Formula, Symmetry, Functional, Total (electronic + ionic) dielectric constant
Mg2SnSe4, I-4, ML-r2SCAN and r2SCAN+rVV10, 8.3
ZnAg6HgC6O17, P-1, "ML-r2SCAN+U, with HSE06's ε∞", 9.6
Ra3Sc2ZnTe4As6Se12, P21, ML-r2SCAN and r2SCAN+rVV10, 16.5
Na5NbO5, C2/c, ML-r2SCAN, 7.7
K2PbCu(AsO2)6, Fmmm, ML-r2SCAN and HSE06, 11.7
Hf3SeS2O12, P3m1, ML-r2SCAN+U and HSE06, 11.2
Zn3Cu6Si4Ge5Te3S21, P1, ML-r2SCANh, 9.1
Ba4Mg3Ti2Ru3O17, P1, ML-r2SCAN and PBEsol+U, 25.8
In3AlSb4, P-43m, ML-r2SCAN+rVV10, 15.1
Li2S5O16, C2/c, ML-r2SCAN, 5.01
Ac2La2NdTlO9, I-42m, ML-r2SCAN, 24.0
BaMgRu2O8, P-3, ML-r2SCANh, 10.9
Y2MgSe4, Fd-3m, ML-r2SCAN0, 11.5
Dy2HfNb3Ga12O29, C2/c, ML-r2SCAN+U and HSE06, 16.8
Li2MgGeTe4, P21/m, ML-r2SCAN and HSE06, 10.8
C10H11NO4S, P-1, ML-r2SCAN, 4.00
Ba2MnF7, P21/c, ML-r2SCAN+U+rVV10 and HSE06, 9.2
gallium(II) sulfide, P63/mmc, ML-r2SCAN and r2SCAN+rVV10, 8.0
CrWO4, P-421m, ML-r2SCAN+U and HSE06, 20.5
Pb15SnO17, Pmm2, ML-r2SCAN and r2SCAN+rVV10, 19.3
Na2AlZr(PO4)3, Cc, ML-PBE0, 8.9
K2Si2O5, P21, ML-r2SCAN, 5.82
Mn3Ni7MoO14, I-42d, "ML-r2SCAN+U, with HSE06's ε∞", 11.8
BaPtI4, I4/mcm, ML-r2SCANh, 7.1
BaZn3Cu2SnS7, P3121, ML-r2SCAN and PBEsol+U, 12.6
AgInI2, P-421m, ML-r2SCAN and r2SCAN+rVV10, 22.9
Ag9Li3Cu6(PO4)8, R3, "ML-r2SCAN+U, with HSE06's ε∞", 10.4
Bi2Se2Te, R3m, ML-r2SCAN and r2SCAN+rVV10, 67
BiRhS, P213, ML-r2SCAN, 31.8
CdCu4HgO6, Pmmn, "ML-r2SCAN+U+rVV10, with HSE06's ε∞", 10.4
CaSrMo2O8, P-62c, ML-r2SCAN, 8.9
Cu3AgSn3BiO8, Cmme, ML-r2SCANh, 18.3